Machine-learning estimates:

When the (110) surface of tetragonal Ni2Th(CN)8 [No. 140] (from the bulk band edges) is calculated with ML-r2SCAN, the ionization energy is 6.02 eV.
We ran ML-HSE06 on the (110) surface of monoclinic ZnC5PO3NH6Cl2 [No. 14] (from the bulk band edges) and found that its ionization energy is 7.85 eV.
We ran ML-HSE06 on the (110) surface of Mg2CdSeS2 [Cmc21] (from the bulk band edges) and found that its ionization energy is 7.01 eV.
When the (110) surface of tetragonal Sr3Si2O7 [No. 139] (from the bulk band edges) is calculated with ML-HSE06, the ionization energy is 6.61 eV.
We ran ML-r2SCAN on the (1-10) surface of Lu12AmTi10SbO42 [P-1] (from the bulk band edges) and found that its ionization energy is 5.30 eV.
When the (111) surface of cubic Cu4HfO6 [No. 205] (from the bulk band edges) is calculated with ML-HSE06, the ionization energy is 6.80 eV.
When the (111) surface of monoclinic Ba2CoCl6 [No. 14] (from the bulk band edges) is calculated with ML-HSE06, the ionization energy is 7.68 eV.
We ran ML-r2SCAN on the (20-21) surface of hexagonal RbZnAgS3 [No. 194] (from the bulk band edges) and found that its ionization energy is 4.89 eV.
When the (301) surface of monoclinic Li2MgRuO4 [No. 10] (from the bulk band edges) is calculated with ML-r2SCAN, the ionization energy is 3.93 eV.
When the (100) surface of BiO2 [C2/c] (from the bulk band edges) is calculated with ML-r2SCAN, the ionization energy is 5.78 eV.
We ran ML-r2SCAN on the (101) surface of orthorhombic La4N2S3 [No. 58] (from the bulk band edges) and found that its ionization energy is 4.62 eV.
We ran ML-HSE06 on the (01-18) surface of Sn3Ge2Sb10S20 [R-3m] (from the bulk band edges) and found that its ionization energy is 4.91 eV.
We ran ML-r²SCAN+U on the (100) surface of monoclinic Sc2NiWO6 [No. 15] (from the bulk band edges) and found that its ionization energy is 4.10 eV.
We ran ML-r2SCAN on the (001) surface of tetragonal Li2ZnP2O7 [No. 136] (from the bulk band edges) and found that its ionization energy is 6.84 eV.
When the (001) surface of triclinic PbNiV2O7 [No. 2] (from the bulk band edges) is calculated with ML-HSE06, the ionization energy is 7.27 eV.
We ran ML-r2SCAN on the (10-14) surface of rhombohedral CsYO2 [No. 166] (from the bulk band edges) and found that its ionization energy is 3.57 eV.
We ran ML-r²SCAN+rVV10 on the (0001) surface of rhombohedral HgInPS [No. 160] (from the bulk band edges) and found that its ionization energy is 5.40 eV.
We ran ML-HSE06 on the (10-10) surface of trigonal TlGaMo2O8 [No. 164] (from the bulk band edges) and found that its ionization energy is 9.83 eV.
When the (101) surface of tetragonal CaMn2As2 [No. 139] (from the bulk band edges) is calculated with ML-r2SCAN, the ionization energy is 4.56 eV.
We ran ML-r2SCAN on the (100) surface of monoclinic CaMgGa4Sn2O12 [No. 5] (from the bulk band edges) and found that its ionization energy is 7.43 eV.
We ran ML-HSE06 on the (110) surface of ZnMgPdO4 [Pnma] (from the bulk band edges) and found that its ionization energy is 7.53 eV.
We ran ML-r²SCAN+rVV10 on the (11-23) surface of Mg3Cr2Hg6Se13 [R32] (from the bulk band edges) and found that its ionization energy is 5.66 eV.
We ran ML-HSE06 on the (10-11) surface of Ca3Ta5Ni2F35 [R-3m] (from the bulk band edges) and found that its ionization energy is 10.43 eV.
When the (110) surface of tetragonal zinc tin phosphide (ZnSnP2) [No. 122] (from the bulk band edges) is calculated with ML-r²SCAN+rVV10, the ionization energy is 5.35 eV.